| Crystal | Symmetry | Method | Interband part of Im ε(ω) at a photon energy of 2 eV |
|---|---|---|---|
| BaSc8Zn19Sn2 | P4/mmm | ML-r²SCAN | 20.5 |
| La2Ni2Ga | Cmmm | ML-r²SCAN | 20.2 |
| PdAu6Zn5 | Cmmm | ML-r²SCAN | 8.6 |
| CaAgN | C2/m | ML-r²SCAN+rVV10 | 9.5 |
| Hf3Be3CoAg6 | Cmc21 | ML-r²SCAN | 17.4 |
| Hf8Ag | I4/mmm | ML-r²SCAN | 17.4 |
| Mg4Au2Al | R-3m | ML-r²SCAN | 23.1 |
| Cu2CdSnTe2N2 | Fmm2 | ML-r²SCAN+rVV10 | 3.20 |